Surrogate-model predictions

| Crystal | Symmetry | Case | Theory | Remark | Result |
|---|---|---|---|---|---|
| silicon | - | Sb on Si moving with a neighbouring V_Si in charge state 0 | ML-predicted r2SCAN | - | migration barrier 1.32 eV |
| HfO2 | Pca21 | C at an O site paired with a F atom at an interstitial site | ML-estimated HSE06 | shallow levels aren't counted | (+3/+1) level measured from the valence band maximum 3.04 eV |
| α-Al2O3 | - | C_i-Co_i complex | estimated HSE06 | - | pair binding energy at total charge +4 -1.03 eV |
| zinc-blende GaAs | - | one Cu atom in an interstitial position and Mg at a site normally held by Ga on neighbouring sites | surrogate HSE06 | - | binding energy (attraction positive) for Mg_Ga(-1) + Cu_i(+1) → Mg_Ga–Cu_i(0) 0.5 eV |
| TiO2 | I41/amd | migration of interstitial Sb, anatase, charge +3 | estimated r2SCAN | - | rate-limiting migration barrier 1.55 eV |
| 4H-SiC | - | Ge on Si's site next to Zn on C's site | ML-predicted HSE06 | shallow levels aren't counted | depth of the 0/-1 level below the CBM 1.9 eV |
| monoclinic Ga2O3 | - | C at an interstitial site in the first coordination shell of C occupying one O site | ML-predicted HSE06 | shallow levels aren't counted | location of ε(+4/+2) above the valence band edge 1.63 eV |
| wurtzite GaN | - | Y on Ga's site next to interstitial Cr | ML-predicted HSE06 | - | binding energy (positive if they attract) (between neutral defects) 0.32 eV |
| wurtzite AlN | - | Li_i defect directly beside C occupying one N site | ML-predicted HSE06 | shallow levels aren't counted | transition level above valence band (+4/+2) 0.04 eV |
| bixbyite In2O3 | - | single As atom replacing O paired with the O vacancy at nearest-neighbour distance | ML-HSE06 | shallow levels aren't counted | transition level above valence band (+7/+5) 0.61 eV |
| ZnTe | - | +1 state of interstitial F atoms, zinc-blende | ML-r2SCAN | - | migration barrier 0.75 eV |
| zinc-blende InP | - | complex of Ge on the In site and Ti in place of one In atom | surrogate HSE06 | - | defect-pair binding energy for Ge_In(+1) + Ti_In(0) → Ge_In–Ti_In(+1) -0.03 eV |